Machine-learning estimates, not calculations

crystal & symmetry & case & functional & result \\
\hline
β-Si3N4 & P63/m & Ta on Si's site next to a vacancy of Si & surrogate HSE & complex binding energy for (Ta_Si–V_Si)^{•} formed from Ta_Si^{•} + V_Si^{×} (isolated defects minus complex) 1.01 eV \\
gallium mononitride & - & Mn_Ga-Zn_Ga complex & estimated HSE & complex binding energy for (Mn_Ga–Zn_Ga)^{×} formed from Mn_Ga^{•} + Zn_Ga′ (isolated defects minus complex) 0.67 eV \\
germanium & - & P_Ge-Te_Ge complex & ML-predicted HSE & complex binding energy for Fermi level at the valence band maximum (isolated defects minus complex) -1.01 eV \\
cubic diamond (carbon) & - & B_C-Bi_C complex & surrogate HSE & complex binding energy for (B_C–Bi_C)′′ formed from B_C′ + Bi_C′ (isolated defects minus complex) -0.85 eV \\
4H-carborundum & - & Al_Si-Al_Si complex & ML-HSE & complex binding energy for neutral pair from neutral constituents (isolated defects minus complex) 0.23 eV \\
rutile tin(IV) oxide & P42/mnm & Mo_Sn-Na_i complex & ML-predicted HSE & complex binding energy for (Mo_Sn–Na_i)^{•••} formed from Mo_Sn^{••} + Na_i^{•} (isolated defects minus complex) -0.63 eV \\
corundum (aluminium oxide) & - & Si_Al-Sn_Al complex & ML-estimated HSE & complex binding energy for (Si_Al–Sn_Al)′′ formed from Si_Al′ + Sn_Al′ (isolated defects minus complex) 1 eV \\
zinc monoxide & - & Y_Zn-Zr_Zn complex & ML-predicted HSE & complex binding energy for (Y_Zn–Zr_Zn)^{••} formed from Y_Zn^{•} + Zr_Zn^{••} + e⁻ (isolated defects minus complex) -0.53 eV \\
monoclinic hafnium dioxide & P21/c & Nb_Hf-Be_i complex & surrogate HSE & complex binding energy for (Nb_Hf–Be_i)′ formed from Nb_Hf′ + Be_i^{×} (isolated defects minus complex) 0.35 eV \\
hexagonal lanthanum(III) oxide & P-3m1 & Fe_La-Li_i complex & ML-estimated HSE & complex binding energy for (Fe_La–Li_i)^{•••} formed from Fe_La^{••} + Li_i^{•} (isolated defects minus complex) 0.15 eV \\
elemental silicon & - & Te_Si-Li_i complex & estimated HSE & complex binding energy for Fermi level at the valence band maximum (isolated defects minus complex) -0.74 eV \\
β-gallia & C2/m & Mo_Ga-Mo_Ga complex & ML-predicted HSE & complex binding energy for (Mo_Ga–Mo_Ga)^{••••} formed from Mo_Ga^{••} + Mo_Ga^{••} (isolated defects minus complex) -1.2 eV \\
tetragonal strontium titanium oxide & - & Sn_Sr-Li_i complex & surrogate HSE & complex binding energy for (Sn_Sr–Li_i)^{•} formed from Sn_Sr^{×} + Li_i^{•} (isolated defects minus complex) 0.16 eV \\
zinc-blende SiGe & F-43m & Pd on Si's site next to interstitial K, an ordered alloy & estimated HSE & complex binding energy for (Pd_Si–K_i)^{•} formed from Pd_Si^{×} + K_i^{•} (isolated defects minus complex) 0.25 eV \\
gallium monophosphide & - & F_i-F_i complex & surrogate HSE & complex binding energy for (F_i–F_i)^{••} formed from F_i^{•} + F_i^{•} (isolated defects minus complex) 0.83 eV \\
2H-tungsten(IV) sulfide & - & Ge_W-V_W complex & ML-HSE & complex binding energy for neutral pair from neutral constituents (isolated defects minus complex) 0.63 eV \\
bixbyite In2O3 & Ia-3 & F on O's site next to interstitial O & ML-predicted HSE & complex binding energy for (F_O–O_i)^{••} formed from F_O^{•} + O_i^{•} (isolated defects minus complex) -0.33 eV \\
alpha-quartz GeO2 & P3121 & Mg on Ge's site next to Ti on Ge's site & ML-predicted HSE & complex binding energy for (Mg_Ge–Ti_Ge)^{••} formed from Mg_Ge^{••} + Ti_Ge^{×} (isolated defects minus complex) 0.59 eV \\
aluminium nitride & - & pair made of a hydrogen interstitial and a vanadium interstitial & surrogate HSE & complex binding energy for (H_i–vanadium_i)′ formed from H_i′ + vanadium_i^{×} (isolated defects minus complex) 0.62 eV \\
alpha-quartz silicon(IV) oxide & P3221 & Cu_Si-Li_i complex & estimated HSE & complex binding energy for Fermi level at the valence band maximum (isolated defects minus complex) 0.36 eV \\
cuprite dicopper oxide & - & Ge_Cu-Mg_Cu complex & ML-predicted HSE & complex binding energy for (Ge_Cu–Mg_Cu)^{×} formed from Ge_Cu^{×} + Mg_Cu^{×} (isolated defects minus complex) 0.68 eV \\
HfZrO4 & Pc & Sc on Zr's site next to Y on Hf's site, an ordered alloy & ML-estimated HSE & complex binding energy for neutral pair from neutral constituents (isolated defects minus complex) 0.85 eV \\
cadmium(II) telluride & - & In_Cd-Li_i complex & ML-predicted HSE & complex binding energy for (In_Cd–Li_i)^{••} formed from In_Cd^{•} + Li_i^{•} (isolated defects minus complex) -0.31 eV \\
rhombohedral LaAlO3 & R-3c & Ga on O's site next to Ni on Al's site & estimated HSE & complex binding energy for (Ga_O–Ni_Al)′′′ formed from Ga_O′′ + Ni_Al′ (isolated defects minus complex) 0.23 eV \\